Estimates from a network trained on simulations.

We ran ML-r²SCAN with HSE06 band edges on the YSe–AlGaN2(10-10) interface (remark: this method failed a lab check) and found that its φ_Bn is 1.63 eV. We ran an ML model of the study of a defect (r²SCAN+rVV10, against HSE06's band edges) on Te on Se's site in NdHg3SeI7Cl3 in Cm (remark: further charges may be stable) and found that its defect formation enthalpy at mid-gap E_F under the growth conditions most favourable to the defect is 0.12 eV. When a body-centered cubic K(110)/rhombohedral Ti5Al2C3(0001) stack is calculated with ML-r²SCAN+rVV10 (remark: this method failed a lab check), the work of separation W_sep is 1.06 J/m². We ran ML-r²SCAN+rVV10 with HSE06 band edges on Ir(111) on Ca-ended CaSnO3(010) (orthorhombic perovskite structure) and found that its φ_Bn is 1.00 eV. When Al0.875Ga0.125As0.3125P0.6875/GaP, coherently strained to (110)-oriented GaP is calculated with ML-HSE06 with spin–orbit coupling (remark: this method failed a lab check), the valence band offset E_v(Al0.875Ga0.125As0.3125P0.6875) − E_v(GaP) is -0.21 eV. When Ti10O13Br3 in No. 8 is calculated with ML-r2SCAN, the ΔE_f is -2.86 eV atom⁻¹. We ran ML-HSE06 on C6H12Cu2O12S2 in No. 2 and found that its ε_∞ is 2.70. We ran an ML model of the study of adsorption in HSE06 (starting from r²SCAN's structures) on a (110) slab of CuP2O6 in No. 15 and found that its ΔE_ads(OH) at the HSE06 level is 2.07 eV. When Mo on Ta's site in TaON in C2/m (in the growth that favours it most) is calculated with ML-r²SCAN with HSE06 band edges (remark: further charges may be stable), the E_form (E_F at midgap) is 0.74 eV. We ran ML-HSE06 with spin–orbit coupling on Ga0.5625In0.4375P/ZnTe0.625Se0.375, coherently strained to (001)-oriented InAs (remark: this method failed a lab check) and found that its conduction band offset E_c(ZnSe0.375Te0.625) − E_c(In0.4375Ga0.5625P) is 0.57 eV. We ran ML-PBEsol on a (110) slab of LiB6C8N6 in No. 25 and found that its work function is 4.68 eV. When Si3Ni4Ge3O16 in Pna21 is calculated with ML-r²SCAN+U, the m_e* is 0.52 mₑ. When Al-Sr-La-Si-O glass (cation ratio Al:Sr:La:Si = 38:28:20:14) is calculated with ML-r2SCAN (remark: a learned potential made the glass), the estimated band gap (tail states included) is 4.07 eV. We ran ML-r2SCAN on AgFePaS4 in No. 74 and found that its ΔE_f is -1.06 eV atom⁻¹. We ran ML-r²SCAN+rVV10 on a (010) slab of SrAgScTe2Se in No. 63 (from the bulk band edges) and found that its ionisation energy is 3.13 eV. When Sr on Ag's site in AgBi2InS5 in Cmc21 is calculated with ML-HSE06 (remark: further charges may be stable), the (0/1+) donor level above the valence band is 1.81 eV.